Surrogate-model predictions

When Cd on Si's site next to Pt on Si's site in silicon is calculated with surrogate HSE06, the binding energy evaluated at the conduction band's bottom is 0.7 eV.

When the nearest-neighbour configuration of Nb substituting for Hf and one P atom in place of a host Hf atom in m-HfO2 is calculated with estimated HSE06 (remark: shallow levels aren't counted), the 0/-1 level, VBM-referenced is 4.06 eV.

When P at a site normally held by C in the first coordination shell of Ni at an interstitial site in 4H-SiC is calculated with estimated HSE06, the equilibrium binding energy at the conduction band's bottom is 0.7 eV.

When the Mn interstitial in the first coordination shell of the Li-on-Al substitution in wurtzite AlN is calculated with surrogate HSE06, the binding energy of the pair in charge state -1 is 2.2 eV.

We ran ML-HSE06 on S on O's site next to Ti on Al's site in α-Al2O3 (space group R-3c) and found that its energy gain upon S_O(+4) + Ti_Al(+1) → S_O–Ti_Al(+5) is -1.22 eV.

We ran ML-estimated HSE06 on a complex of one Fe atom in an interstitial position and Li on the Zr sublattice at nearest-neighbour separation in monoclinic ZrO2 and found that its binding energy (attraction positive) for Li_Zr(-3) + Fe_i(0) → Li_Zr–Fe_i(-3) is 0.72 eV.